Estimates, from a fitted model

ML-estimated elastic constant C44 [GPa]
Cu1 F8 P2 | 8.1
Rb2NaBiI6 | 6.7
Ni2Mo | 106
SrKF₃ (strontium potassium fluoride) | 17.0
Cd0.2Mg0.8 [P63/mmc] | 17.6
molybdenum monocarbide (MoC) | 246
Lu₄Mn₃Hg₆O₁₈ (lutetium manganese mercury oxide) | 42.5
Co₀.₈₉Ni₀.₁₁ intermetallic | 119
LuAsS4 [I41/amd] | 24.4
AlNbO (aluminum niobium oxide) | 112
RbErF4 | 19.5
Cd1 S5 Si2 | 18.6
Hf0.87Bi0.13O1.909 | 78
K₃Tl₄Cl₉ (potassium thallium chloride) | 6.8
HfIr₇ intermetallic | 232
TaC₂ (tantalum carbide) | 182